| compound | space group | theory | plasma frequency [eV] |
|---|---|---|---|
| MgAu5In4 | Pbcn | ML-r2SCAN | 6.46 |
| NbCrCoTe8 | P2_1/m | ML-r2SCAN | 1.86 |
| ScGaO | P-1 | ML-r2SCAN | 4.00 |
| Ba3Sr2Ge4Pd5 | Cmmm | ML-r2SCAN | 2.79 |